At the ML-r2SCAN level, monoclinic Pt-Au-Sn compound PtAu2Sn4 in C2/m, no. 12 shows a C33 of 141 GPa. At the ML-r2SCAN level, LaRh2Si2 in P4/nmm shows a C33 of 220 GPa. At the ML-r2SCAN level, Hf2RuAu3 in P-3m1 shows a C33 of 271 GPa. According to ML-r2SCAN, Ti4Al3Tl2Si2Pt3 in I-42m has a C33 of 195 GPa. At the ML-r2SCAN+rVV10 level, monoclinic Si2CaLaTe4 in P2/m, no. 10 shows a C33 of 69 GPa. At the ML-r2SCAN level, Sr2Pd6AlP in C2/m shows a C33 of 129 GPa. At the ML-r2SCAN level, orthorhombic Pt12Sn12In2LaCa2 in Cmce, no. 64 shows a C33 of 174 GPa. At the ML-r2SCAN level, Hf2Mn3Zn in P63/mmc shows a C33 of 203 GPa.